Values estimated by a neural network for known or invented materials

We ran ML-DFT-r2SCAN on V4Sn2BN (space group P-3m1) and found that its max. atomic-sphere spin moment m_s is 1.0 Bohr magnetons.

When FePt3P2 (space group Cmmm) is calculated with ML-DFT-r2SCAN, the max. atomic-sphere spin moment m_s is 2.2 Bohr magnetons.

We ran ML-DFT-r2SCAN on TiRuFe (space group Cmcm) and found that its max. atomic-sphere spin moment m_s is 2.6 Bohr magnetons.

When Ca2MnAg4Ga3 (space group P-4m2) is calculated with ML-DFT-r2SCAN, the max. atomic-sphere spin moment m_s is 4.1 Bohr magnetons.